These calculated values have been blurred a little, so none is exact

Task: estimate the approximate HSE06 result for S at a site normally held by O and substitutional Lu on the Hf site side by side in monoclinic HfO2 (remark: Lu_Hf–S_O(+7) may not be converged; S_O(+8) may not be converged; a level of Lu_Hf–S_O may be missing).
Answer: pair binding energy at total charge +7 1.9 eV

Q: What does approximate HSE06 give for In at a site normally held by Ga next to As occupying one Ga site in zinc-blende GaAs?
A: The binding energy in the neutral charge state is 0.03 eV.

Q: What does approximate HSE06 give for substitutional Ga on the In sublattice paired with a F_i interstitial in bixbyite In2O3 (remark: Ga_In–F_i can rearrange into a lower defect; F_i can rearrange into a lower defect)?
A: The stabilization energy of the pair in Ga_In(0) + F_i(-1) → Ga_In–F_i(-1) is 0.01 eV.

Q: What does approximate HSE06 give for Zr on Ga's site next to a vacancy of O in monoclinic Ga2O3 (remark: Zr_Ga–v_O(+3) has rearranged away from the named sites)?
A: The binding energy for Zr_Ga(+1) + v_O(+2) → Zr_Ga–v_O(+3) is -0.45 eV.

Task: estimate the approximate HSE06 result for interstitial O next to interstitial O in α-Al2O3.
Answer: complex binding energy for total charge -2 1.12 eV

Task: estimate the approximate HSE06 result for a complex of a B_C substitution and N in place of one C atom in 4H-SiC (P63mc).
Answer: binding energy (positive if they attract) (Fermi level at mid-gap) 0.39 eV

Task: estimate the approximate HSE06 result for Ge on the Al sublattice and a single B atom replacing Al on neighbouring sites in wurtzite AlN (P63mc).
Answer: binding energy at E_F = the valence band's top -0.31 eV

Q: What does approximate HSE06 give for F in place of one O atom paired with a V_Sn vacancy in rutile SnO2 (remark: the host may rearrange around F_O–v_Sn(+1); F_O–v_Sn can rearrange into a lower defect; v_Sn(0) can rearrange into a lower defect; the host may rearrange around v_Sn(0); v_Sn can rearrange into a lower defect)?
A: The binding energy associated with F_O(+1) + v_Sn(0) → F_O–v_Sn(+1) is 1.27 eV.

Q: What does approximate HSE06 give for a complex of substitutional fluorine on the oxygen sublattice and lithium replacing a zinc atom in crystalline InGaZnO4, with Ga and Zn ordered in rows?
A: The pair binding energy (F_O(+1) + Li_Zn(0) → F_O–Li_Zn(+1)) is 0.58 eV.

Task: estimate the approximate HSE06 result for a complex of N on the Si site and interstitial O in silicon.
Answer: binding energy (positive if they attract) (N_Si(-1) + O_i(0) → N_Si–O_i(-1)) 0.73 eV

Task: estimate the approximate HSE06 result for the V_O-V_O complex in Si2N2O (Cmc21).
Answer: neutral binding energy -0.17 eV

Q: What does approximate HSE06 give for the nearest-neighbour pair of B substituting for Ge and interstitial H in zinc-blende SiGe (an ordered alloy)?
A: The binding energy at E_F = mid-gap is 0.85 eV.

Task: estimate the approximate HSE06 result for P on Si's site next to a vacancy of Zr in zircon-type ZrSiO4 (remark: the host may rearrange around P_Si–v_Zr(+2); a lower state of P_Si–v_Zr(+2) may be missing; P_Si–v_Zr can rearrange into a lower defect; the host may rearrange around v_Zr(+1); a lower state of v_Zr(+1) may be missing).
Answer: binding energy associated with P_Si(+1) + v_Zr(+1) → P_Si–v_Zr(+2) 0.43 eV

Q: What does approximate HSE06 give for a complex of an empty O lattice site and a vacancy on the La sublattice at nearest-neighbour separation in rhombohedral LaAlO3?
A: The binding energy (positive if they attract) (v_La(-1) + v_O(+2) → v_La–v_O(+1)) is 0.28 eV.

Q: What does approximate HSE06 give for the Re_W-V_W pair in 2H-WS2 (P63/mmc) (remark: the donor level of Re_W is probably too deep)?
A: The pair binding energy at total charge -1 is 1.05 eV.

Task: estimate the approximate HSE06 result for the V_O-H_i pair in hexagonal La2O3.
Answer: fixed-charge binding energy for v_O(-2) + H_i(-1) → v_O–H_i(-3) 0.55 eV

Q: What does approximate HSE06 give for a complex of an As_N substitution and an extra, interstitial H atom in wurtzite GaN?
A: The binding energy (attraction positive) for As_N(0) + H_i(-1) → As_N–H_i(-1) is 0.26 eV.

Task: estimate the approximate HSE06 result for a vacancy left by a missing Sc atom as a nearest neighbour of N substituting for O in cubic Sc2O3 (Ia-3).
Answer: binding energy (positive if they attract) (N_O(+4) + v_Sc(0) → N_O–v_Sc(+4)) 5.14 eV

Q: What does approximate HSE06 give for the N_O substitutional defect and F on the O sublattice on neighbouring sites in hafnon, HfSiO4?
A: The pair binding energy at total charge +2 is -0.28 eV.

Task: estimate the approximate HSE06 result for the O-on-N substitution with the Be_B substitutional defect as its nearest neighbour in BN (F-43m).
Answer: binding energy in the neutral charge state 6.89 eV

Task: estimate the approximate HSE06 result for a nearest-neighbor pair of a missing yttrium atom and zirconium at an yttrium site in cubic Y2O3 (Ia-3).
Answer: Fermi-level-dependent binding energy at the conduction band's bottom 0.16 eV

Q: What does approximate HSE06 give for P on Si's site next to S on O's site in α-quartz SiO2?
A: The binding energy for P_Si(+1) + S_O(0) → P_Si–S_O(+1) is -0.03 eV.

Q: What does approximate HSE06 give for a complex of a vacancy on the B site and a H atom at an interstitial site in cubic BAs?
A: The reaction energy gain for v_B(-1) + H_i(-1) → v_B–H_i(-2) is 2.67 eV.

Q: What does approximate HSE06 give for a nearest-neighbor pair of substitutional indium on the zinc sublattice and copper substituting for zinc in wurtzite ZnO (P63mc)?
A: The binding energy when E_F lies at the valence band's top is -0.48 eV.

Task: estimate the approximate HSE06 result for the S-on-As substitution next to Si substituting for In in CuAu-type InGaAs2 (an ordered alloy).
Answer: pair binding energy for a Fermi level at the valence band's top -1.07 eV

Q: What does approximate HSE06 give for an interstitial F atom immediately neighbouring F at an interstitial site in monoclinic ZrO2 (P21/c) (remark: F_i can rearrange into a lower defect)?
A: The pair binding energy for a Fermi level at the conduction band's bottom is -0.15 eV.

Task: estimate the approximate HSE06 result for the As_C-V_C complex in C (Fd-3m).
Answer: binding energy (positive if they attract) (As_C(+1) + v_C(-1) → As_C–v_C(0)) 7.42 eV